Machine-learning estimates, not calculations

orthorhombic hafnia (space group Pca2_1), nitrogen atom occupying an oxygen lattice site next to an iron atom occupying a hafnium lattice site / surrogate HSE06 / pairing energy (energy cost of separating the pair) for Fe_Hf (q = -1) + N_O (q = +3) → (Fe_Hf–N_O) (q = +2): 1.65 eV